formula & theory & remark & result \\
\hline
amorphous silicon tantalum oxynitride (Ta/(Si+Ta) = 0.05, N/(N+O) = 0.2) & ML-DFT-HSE06 & a learned potential made the glass & estimated E_g including tail states 4.03 eV \\
amorphous Si45Ta35Al20 oxide & ML-DFT-r2SCAN & a learned potential made the glass & estimated E_g including tail states 3.78 eV \\
amorphous Si88Ti12 oxynitride with 19% N & ML-DFT-r2SCAN & a learned potential made the glass & estimated E_g including tail states 2.25 eV \\
amorphous As0.16S0.84 & ML-DFT-HSE06 & a learned potential made the glass & estimated energy gap excluding band tails 3.00 eV \\